Estimates from a network trained on simulations for real and hypothetical materials (not first-principles results).

ML-r2SCAN gives Ga2CaAs2 (R-3m) (remark: without LO-TO splitting) a highest zone-center phonon of 266 cm-1.